Estimates, from a fitted model

For each compound: ML-estimated energy gap [eV]; ML-estimated bulk modulus [GPa]; ML-estimated Debye temperature Θ_D [kelvins]; ML-estimated static dielectric constant; ML-estimated thermal conductivity [W/(m K)]
CsGd2NbO6: 4.20 108 340 23.0 1.6
RbCa0.97Ge0.03Br3: 5.88 17.5 160 7.5 0.79
ScSiAgSe4: 1.72 46.9 210 13.5 0.9
KBi3(BrO2)2: 2.86 39.2 190 25.2 0.9
BaVGeSe4: 1.28 31.7 190 13.3 0.79
Sr2LaOsO6: 1.38 128 360 20.5 2.0
Gd2TiPbO6: 3.30 122 350 66 1.5
Be2Ga2S5 (R3m, no. 160): 3.59 67 380 9.8 4.6
Ba3S4: 2.55 39.6 220 13.6 1.0
KGaSe8Ge3: 2.27 24.3 190 10.6 0.68
K0.7Rb0.3BiS2: 1.36 36.9 210 42.7 0.75
KInI3: 2.18 13.7 110 9.6 0.40
Na6Co4O9: 1.29 97 490 9.5 6.8
LiCdAs: 0.60 52 300 17.2 4.4
Mg0.7Mn0.3MoN2: 1.16 229 620 17.2 14
Cu2ZnSn0.6Si0.4S4: 1.89 80 320 9.7 2.3
Na3Sc2BiTe6: 0.80 32.1 190 25.0 0.77
Al2Ba2Ca4N10Zr3: 2.48 109 450 24.0 2.6
CsPbBr1.54Cl1.46: 2.58 18.0 130 24.9 0.35
ScCuO0.12S1.88: 1.86 84 350 17.0 2.2
Ge0.2Sn0.8S: 1.28 34.8 220 29.5 0.9
La1.5Pr1.5Te4: 0.78 54 190 20.3 1.5
BaLa2PdO5: 2.63 121 340 27.6 2.1
Sr3Ta3BiO12 (R-3): 3.53 129 380 50 1.2
Te2H12RhC5Br3: 1.85 10.9 180 4.84 1.6
S2O: 3.04 8.2 190 4.64 3.9
CaB2Al2O7 (R32, no. 155): 6.80 98 550 5.6 4.8
LiMgSbF6: 5.81 39.5 330 8.4 1.6
CsCe2CoS4: 1.33 40.3 220 16.3 0.9
Tl5Sn2SbS8: 1.79 20.7 140 37.8 0.47
RbIn2CuS4 (Cmcm, no. 63): 1.85 39.1 230 10.1 1.2
BaAl1.4Ga0.6S4: 4.42 39.9 280 8.7 1.5